Machine-learning estimates for materials that may not exist

Calculations on BaCu2Al3 in P6/mmm with ML-r2SCAN+rVV10 yield a heat of formation of -0.2 eV atom⁻¹.

With ML-HSE06 hybrid DFT, we obtain for Zr_Sc in ScAgSe2 in P212121 (remark: further charges may be stable) a charge-state transition level (0/-) referenced to the VBM of 1.7 eV.

With ML-r2SCAN+rVV10, we obtain for tetragonal CuAl2(211)/cubic LaRh2(100) (remark: this method failed a lab check) a work per unit area to separate the interface into two free surfaces of 3.8 J m-2.

Calculations on RuRh on amorphous HfO2 with ML-r2SCAN meta-GGA (remark: a learned potential made the glass) yield a work per unit area to separate the interface without relaxation of 1.9 J m-2.

Calculations on the YAlxSc1−xO3 (x = 0.5)/LaAlxIn1−xO3 (x = 0.5) heterojunction on Ba0.5Pb0.5TiO3(001) with an ML model of a dielectric-dependent hybrid with spin–orbit coupling (remark: this method failed a lab check) yield a valence band offset of the first layer with respect to the second layer of 0.1 eV.

With ML-r2SCAN+rVV10, we obtain for La2CoGaSb in P4/mmm a modulus of rigidity of 36 GPa.

With ML-HSE06 hybrid DFT, we obtain for Cs2InTiI6 in C2/m a predicted band gap Eg of 1.5 eV.

Calculations on amorphous Ge46Y35Al19 oxide with ML-HSE06 hybrid DFT (remark: a learned potential made the glass) yield a predicted band gap Eg including band-tail states of 4.9 eV.

Calculations on a (110)-oriented Fe3Ni4Ge surface in P4/mmm with ML-r2SCAN meta-GGA yield a work function of 4.7 eV.

With ML-r2SCAN meta-GGA, we obtain for Cu/Sr site exchange in Sr12Cu2NiO15 in Pmmn (charge: 0) a site-exchange energy for two neighboring atoms of 2.0 eV.

With ML-r2SCAN meta-GGA, we obtain for TiPtAs2 in Pnma a plasma frequency of 2.9 eV.

With ML-r2SCAN+rVV10, we obtain for Ba4Te2SeS in P2/m a heat of formation of -2.2 eV atom⁻¹.

With ML-r2SCAN+rVV10, we obtain for cubic ZrRh3(111)/monoclinic BiSe2(100) (remark: this method failed a lab check) a work per unit area to separate the interface into two free surfaces of 2.7 J m-2.

Calculations on Hg2InNbO6 in P3 with ML-GW (G0W0@r2SCAN) yield a predicted band gap Eg of 2.7 eV.

With ML-r2SCAN+rVV10, we obtain for Nb2Br3O6F19 in P21/c a modulus of rigidity of 8 GPa.

Calculations on Zr7MoB16 in P6/mmm with ML-HSE06 hybrid DFT yield a predicted band gap Eg of 0.0 eV.

Calculations on ordered Mg0.75Cd0.25O in P2/m with ML-r2SCAN meta-GGA yield an ε(0) of 14.

Calculations on Mg2GeSe4 in Ama2 (at 300 K) with ML-r2SCAN+rVV10 yield a lattice contribution to thermal conductivity in the isotopically pure limit of 2.9 W/(m·K).

With ML-r2SCAN meta-GGA, we obtain for the (10-1) surface of Ag16PbBe7Ge8Se32 in P1 a γ_surf of 0.3 J m-2.

Calculations on hexagonal MoP(10-11)/body-centered cubic Nb(100), fit 4 with ML-r2SCAN+rVV10 (remark: this method failed a lab check) yield a work per unit area to separate the interface into two free surfaces of 4.6 J m-2.

Calculations on MnRu2Se4 in C2/m with ML-r2SCAN meta-GGA yield a compression modulus of 78 GPa.

Calculations on CsAlCl3 in R-3m with ML-r2SCAN meta-GGA yield a modulus of rigidity of 6 GPa.

Calculations on a dilute La dopant in Cu with ML-r2SCAN meta-GGA yield an enthalpy of solution from the pure element of 2.3 eV.

With ML-r2SCAN meta-GGA, we obtain for melt-quenched amorphous Ta53Nb36Al11 (remark: a learned potential made the glass; the modulus is about 15% above a fully relaxed glass's) a Young modulus of 130 GPa.